The numbers that follow are not calculations or measurements: all are machine-learned estimates of what the specified method would give. Some random noise has been added.

What does ML-r2SCAN+rVV10 give for the relaxed work of separation of MgGa2O4(001) (spinel structure) coated with Rh(001), with 7.2 S atoms per square nanometre at the boundary (remark: this method failed a lab check: a work of adhesion's change between two substrates)? 0.5 J/m².
For reference, the ML-r2SCAN interfacial work of separation for an interface holding 1.0e15 Mg atoms per square centimetre between Hf(0001) and FeSi-type CoSi(001) (remark: not checked against measurements) is 2.2 J/m2.
If ML-r2SCAN+rVV10 is used for Ir(111) in contact with Nb2O5(110) (B-type pentoxide structure) across an interface containing 5.4 atoms/nm² of S (remark: this method failed a lab check: a work of adhesion's change between two substrates), the resulting impurity-modified work of separation is 0.4 J/m2.
We consider a film of Fe(110) on PtCoO2(11-20) (delafossite structure) with 8.7 atoms/nm² of Mg at the interface (remark: this method has passed no lab check, and failed one on pairs that react), for which the ML-r2SCAN+rVV10 interfacial work of separation (both surfaces relaxed, impurity retained by the one that binds it more strongly) is 2.9 J/m².
If you need the impurity-modified work of separation for a film of Zn(0001) on SrMoO4(001) (scheelite structure) with a sheet density of 5.7e14 Mg atoms per cm² at the interface (remark: not checked against measurements), ML-r2SCAN gives 1.0 J/m².
[ML-r2SCAN+rVV10] The relaxed film-substrate work of separation for Cu(111)/HfGeO4(001) (scheelite structure) with Cl at a coverage of 0.15 ML between film and substrate (remark: this method failed a lab check: a work of adhesion's change between two substrates) is 0.3 J/m².
For Pt(111) in contact with Pt-ended PtCoO2(0001) (delafossite structure) across an interface containing 1.3e15 atoms/cm² of F (remark: not checked against measurements), the relaxed separation energy per unit area at the ML-r2SCAN level of theory is 1.5 J/m2.
Result for an interface holding 8.3 atoms of F per square nanometre between W(110) and IrO2(100) (rutile structure) (remark: this method has passed no lab check, and failed one on pairs that react), ML-r2SCAN+rVV10 level, relaxed separation work (lower of the values for leaving the impurity on the film or on the substrate): about 2.70 J/m2.
For the Sb(0001)/NiSi(111) (MnP structure) boundary decorated with 2.6 atoms of C per square nanometre (remark: not checked against measurements), we find the ML-r2SCAN work of separation (relaxed separated slabs minus the joined interface, per unit area, with the impurity on its preferred side) to be 0.7 J/m2.
According to ML-r2SCAN+rVV10, the work of separation for B-ended ScB2(11-21) (aluminium diboride structure) covered first with 0.33 ML of O and then with Sn(100) (remark: this method has passed no lab check, and failed one on pairs that react) equals about 1.5 J/m2.
We consider the Cu(111)/Mo2N(001) (anti-anatase structure) junction incorporating 6.5e14 atoms/cm² of Al (remark: this method has passed no lab check, and failed one on pairs that react), for which the ML-r2SCAN+rVV10 relaxed work of separation is about 2.91 J/m2.
Next is the interface between Sb(0001) and monazite-type LaPO4(010) containing Cl at a coverage of 2.00 ML (remark: not checked against measurements), where ML-r2SCAN puts the separation energy per unit area (after relaxation, impurity kept on the side that minimizes the energy) at 0.0 J/m².
